Estimates for ideal, clean interfaces

| Formula | Functional | Work per unit area to separate the interface into two free surfaces [J/m^2] |
|---|---|---|
| R-3m NaScO2(10-14) on F-43m GaP(110) | surrogate r2SCAN+rVV10 | 0.5 |